Please note that all values here are machine-learned estimates of the indicated method's results, not actual calculations or measurements. Some random noise has been added.

With the ML-predicted HSE06 functional, the attachment energy (one extra neutral interstitial joining a neutral cluster, positive if bound) for a single Hf interstitial added to a complex of one vacancy and three Si on adjoining lattice sites in Ge works out to about 3.66 eV.
Next is Sn(100) deposited over F impurities at 5.2e14 cm⁻² on rhombohedral trifluoride-type AlF3(01-12) (remark: this method failed a lab check: a work of adhesion's change between two substrates), where ML-predicted r2SCAN+rVV10 puts the relaxed work of separation (impurity left on the energetically preferred surface) at 0.9 J/m2.
Note that the ML-predicted HSE06 pair dissociation energy (energy needed to split the neutral pair into isolated neutral defects) for substitutional Ga as a nearest neighbour of Te at a site normally held by Si in Si (Fd-3m) is about 2.1 eV.
For a system consisting of the 1NN complex of Cl at an interstitial site with substitutional In in germanium, the ML-predicted HSE06 pair binding energy (energy of the isolated neutral defects minus that of the neutral pair) is 1.0 eV.
Property: film-substrate work of separation (including relaxation, with the impurity remaining on the surface where it is more stable); system: an interface holding C at 8.5 atoms per nm² between Mo(110) and Ga2O3(100) (β-gallia structure) (remark: this method failed a lab check: a work of adhesion's change between two substrates); ML-predicted r2SCAN+rVV10 value: 1.07 J/m2.
ML-predicted HSE06 predicts the complex binding energy (sum of the two neutral formation energies minus that of the neutral pair) for the nearest-neighbour pair of a single Cu interstitial and substitutional Br on the C site in 3C-SiC to be about 0.03 eV.
For the nearest-neighbour configuration of the B_Si substitutional defect and the Ca-on-Si substitution in SiO2 (P3221) (remark: all defects neutral), ML-predicted HSE06 gives the pairwise binding energy as about 2.38 eV.
Turning to a complex of substitutional Nb on the Ge site and a substitutional Mg atom at nearest-neighbour separation in germanium, the ML-predicted HSE06 neutral binding energy (referenced to the two isolated neutral defects, positive if pairing is favoured) amounts to 2.1 eV.
Going by ML-predicted r2SCAN, the segregation energy for the Na_i defect at the interface of Ta2Si (CuAl2 type) on Si(001) (remark: an idealized interface) should be about -0.6 eV.
Applied to interstitial Nb at an interface site in the Sn (white tin)/Si(110) stack (remark: an idealized interface), ML-predicted r2SCAN gives the interface segregation energy (referenced to the dopant inside the semiconductor, negative if the best interface site attracts it) as -1.9 eV.
Estimated relaxed separation energy per unit area for In(101) in contact with lithium niobate-type LiNbO3(11-20) across an interface containing 2.4 atoms/nm² of F (remark: not checked against measurements) (ML-predicted r2SCAN): 0.7 J/m2.
The ML-predicted r2SCAN+rVV10 work of separation (relaxed, with the impurity staying on whichever surface gives the lower energy) for Cd(0001) on ZrO2(111) (baddeleyite structure) with 11.5 atoms/nm² of Cl where the two meet (remark: this method failed a lab check: a work of adhesion's change between two substrates) is about 0.8 J/m2.
The complex binding energy (sum of the two neutral formation energies minus that of the neutral pair) obtained with ML-predicted HSE06 for a defect pair in TiO2 (P42/mnm) with a single Ag interstitial next to the Zr interstitial is -0.3 eV.
For one B atom in an interstitial position sitting between the Bi film and the SiGe(001) surface (remark: an idealized interface), the ML-predicted r2SCAN segregation energy per atom (most stable interface position minus a position inside the semiconductor) is about -2.3 eV.
We report the ML-predicted HSE06 defect-pair binding energy for the Ag_Ga substitutional defect directly beside interstitial Co in InGaZnO4 (remark: all defects neutral) as 3.83 eV.
In ML-predicted HSE06, the binding energy of the added interstitial associated with the W_i defect bound to the vacancy-centred Bi4V cluster in silicon (remark: all defects neutral) is 0.26 eV.
For Au at an interstitial site at the junction of Zr5Ge3 (Mn5Si3 type) and Si(001) (remark: an idealized interface), the ML-predicted r2SCAN dopant segregation energy is -4.4 eV.
